Approximate values from a learned model for known or invented materials (not simulated directly).

Calculations on Ra12Al2AgPd6 (R-3m) with ML-r2SCAN yield a resistivity times mean free path of 47 ×10⁻¹⁶ Ω m².

Calculations on Ni<sub>2</sub>HfSC (P4/mmm) with ML-r2SCAN yield a resistivity times mean free path of 16 ×10⁻¹⁶ Ω m².

With ML-r2SCAN, we obtain for BaPd<sub>4</sub>Zn<sub>8</sub> (I4/mmm) a resistivity times mean free path of 13 ×10⁻¹⁶ Ω m².

With ML-r2SCAN, we obtain for Au<sub>5</sub>SiP (P4/mmm) a resistivity times mean free path of 16 ×10⁻¹⁶ Ω m².

Calculations on Zr<sub>10</sub>Ru<sub>5</sub>Rh<sub>2</sub>Au<sub>3</sub> (R3m) with ML-r2SCAN yield a resistivity times mean free path of 19 ×10⁻¹⁶ Ω m².

With ML-r2SCAN, we obtain for Zr<sub>3</sub>Ga<sub>6</sub>Co<sub>8</sub>Pb<sub>2</sub> (P4/mbm) a resistivity times mean free path of 31 ×10⁻¹⁶ Ω m².

With ML-r2SCAN, we obtain for Rh2CuInB (P4/mmm) a resistivity times mean free path of 16 ×10⁻¹⁶ Ω m².

With ML-r2SCAN, we obtain for Ru<sub>2</sub>VSi (P4/mmm) a resistivity times mean free path of 20 ×10⁻¹⁶ Ω m².

With ML-r2SCAN, we obtain for Ca5Ga2Fe2Cu3As8Pd6 (Cmcm) a resistivity times mean free path of 40 ×10⁻¹⁶ Ω m².

Calculations on Si<sub>3</sub>Zn<sub>11</sub> (Immm) with ML-r2SCAN yield a resistivity times mean free path of 15 ×10⁻¹⁶ Ω m².

With ML-r2SCAN, we obtain for Y<sub>8</sub>PdPtRh<sub>2</sub> (C2/c) a resistivity times mean free path of 30 ×10⁻¹⁶ Ω m².

With ML-r2SCAN, we obtain for Cr<sub>2</sub>MnAuN (P4/mmm) a resistivity times mean free path of 19 ×10⁻¹⁶ Ω m².

Calculations on PdSbTe<sub>4</sub> (C2/m) with ML-r2SCAN+rVV10 yield a resistivity times mean free path of 14 ×10⁻¹⁶ Ω m².

Calculations on Pd<sub>3</sub>As<sub>2</sub>Sb<sub>2</sub> (C2/m) with ML-r2SCAN yield a resistivity times mean free path of 16 ×10⁻¹⁶ Ω m².

With ML-r2SCAN, we obtain for ScAgRhIn<sub>3</sub> (Pmma) a resistivity times mean free path of 21 ×10⁻¹⁶ Ω m².

With ML-r2SCAN, we obtain for Sc<sub>5</sub>ZnIn<sub>4</sub> (P-1) a resistivity times mean free path of 22 ×10⁻¹⁶ Ω m².